{"compound": "1L WSe2 on a ZrC (100) electrode", "method": "ML-r2SCAN+rVV10", "unrelaxed work of separation W_sep [J m⁻²]": 0.5}
{"compound": "V2Mn3O8", "space_group": "C2/m, No. 12", "method": "ML-r2SCAN+U and HSE06", "ε(0)": 14}
{"compound": "Ni2Ge on top of GaAs (110)", "method": "ML-r2SCAN", "areal energy density of the interface [J m⁻²]": 1.1}
{"compound": "CuMg14AlO16", "space_group": "Pmmm, No. 47", "method": "ML-r2SCAN", "average LTC at 300 K excluding isotope scattering, from r2SCAN Boltzmann transport calculations [W/mK]": 11}
{"compound": "C6H2O2F4", "space_group": "P2_1/c, No. 14", "method": "ML-r2SCAN+rVV10", "hole mass [m_0]": 5}
{"compound": "bilayer ZrGeTe4", "method": "ML-r2SCAN+rVV10", "remark": "this method failed a lab check", "interfacial work of separation [J m⁻²]": 0.35}
{"compound": "CdN2", "space_group": "P4_32_12, No. 96", "system": "(001) face", "method": "ML-r2SCAN", "surface formation energy [J m⁻²]": 0.5}
{"compound": "Zr", "space_group": "P63/mmc", "system": "dilute Fe solute", "method": "ML-r2SCAN", "impurity solution energy relative to its pure element [eV]": 1.0}
{"compound": "BaGa2O4", "space_group": "Cc", "system": "C on O's site", "method": "ML-r2SCAN with HSE06 band edges", "remark": "further charges may be stable", "acceptor level (−/0) above Ev [eV]": 3.5}
{"compound": "YTi2NbO8", "space_group": "C2/m, No. 12", "method": "ML-r2SCAN", "incompressibility [GPa]": 162}
{"compound": "amorphous Ca0.5P0.5O1.5N0.17–4H-SiC interface", "method": "ML-r2SCAN with hybrid band edges", "remark": "a learned potential made the glass; this method failed a lab check", "electron barrier height [eV]": 2.4}
{"compound": "P63/mmc Lu(10-11) on P213 FeSi(100)", "method": "ML-r2SCAN+rVV10 with HSE06 band edges", "remark": "this method failed a lab check", "electron injection barrier [eV]": 0.8}
{"compound": "amorphous gallium zinc tin oxide (Zn/(Ga+Zn+Sn) = 0.24, Sn/(Ga+Zn+Sn) = 0.13)", "method": "ML-r2SCAN+rVV10", "remark": "a learned potential made the glass", "Young's modulus [GPa]": 113}
{"compound": "BiPO4 (0001) on top of KCl (100)", "method": "ML-r2SCAN+rVV10", "remark": "this method failed a lab check", "separation work [J m⁻²]": 0.4}
{"compound": "Ba5Pt2O9", "space_group": "P321, No. 150", "system": "nitrogen-for-oxygen substitution", "method": "ML-r2SCAN with HSE06 band edges", "remark": "further charges may be stable", "acceptor level (−/0) above Ev [eV]": 1.7}
{"compound": "BaIn2F8", "space_group": "C2/m, No. 12", "method": "ML-r2SCAN", "ε_elec from r2SCAN": 2.5}
{"compound": "Ag9Al2Ge4F24", "space_group": "P-3, No. 147", "method": "ML-r2SCAN+D4", "estimated band-gap energy [eV]": 0.0}
{"compound": "Mo (110) on top of CrB4 (101)", "method": "ML-r2SCAN+rVV10", "remark": "this method failed a lab check", "separation work [J m⁻²]": 5.0}
{"compound": "film of Ag (110) on InN (0001)A", "method": "ML-r2SCAN+rVV10 with HSE06 band edges", "remark": "this method failed a lab check", "electron injection barrier [eV]": -0.5}
{"compound": "La2Ni8B", "space_group": "Amm2, No. 38", "method": "ML-r2SCAN", "plasma energy [eV]": 2.6}
{"compound": "ScNbF7", "space_group": "Cmmm, No. 65", "method": "ML-HSE06", "optical dielectric constant": 2.3}
{"compound": "NaMn2FeO6", "space_group": "P6_3/mcm, No. 193", "method": "ML-r2SCAN+U+rVV10", "electron effective mass [m_0]": 3}
{"compound": "La2YSc2P5", "space_group": "I4, No. 79", "method": "ML-r2SCAN", "plasma energy [eV]": 1.0}
{"compound": "Pr2TiO4(CN2)", "space_group": "P-1", "method": "ML-r2SCAN", "optical dielectric constant": 4.8}
{"compound": "KSrAsS4", "space_group": "C2221", "method": "ML-r2SCAN+rVV10", "incompressibility [GPa]": 25}
{"compound": "Nd4Al4O11", "space_group": "P1, No. 1", "method": "ML-G0W0 with spin-orbit coupling", "remark": "4f levels left out", "estimated band-gap energy [eV]": 2.9}
{"compound": "amorphous Mg–Se (15 at.% Mg and 85 at.% Se)", "method": "ML-r2SCAN with HSE06's shift", "remark": "a learned potential made the glass; this method failed a lab check", "estimated E_Tauc [eV]": 1.6}
{"compound": "1L WSSe (Se side down) on a TiS2 electrode", "method": "ML-r2SCAN+rVV10", "unrelaxed work of separation W_sep [J m⁻²]": 0.3}
{"compound": "In0.6875Ga0.3125As/In0.8125Ga0.1875As0.8125P0.1875 on GaAs0.0625Sb0.9375(001)", "method": "ML-HSE06 + SOC", "remark": "this method failed a lab check", "valence band offset ΔEv (positive if lower in In0.8125Ga0.1875As0.8125P0.1875) [eV]": 0.1}
{"compound": "LaMn6Ge6", "space_group": "Amm2, No. 38", "system": "(111) face", "method": "ML-r2SCAN", "O adsorption energy (r2SCAN) [eV]": -1.1}
{"compound": "Cs2KGaF6", "space_group": "Fm-3m", "system": "F vacancy, in the growth that favours it most", "method": "ML-r2SCAN with HSE06 band edges", "remark": "further charges may be stable", "formation energy (EF = Eg/2) [eV]": 0.0}
{"compound": "CsSb2Se3", "space_group": "P3, No. 143", "system": "fluorine-for-selenium substitution, optimal growth conditions for forming the defect", "method": "ML-r2SCAN+rVV10 with HSE06 band edges", "remark": "further charges may be stable", "formation energy (EF = Eg/2) [eV]": 0.8}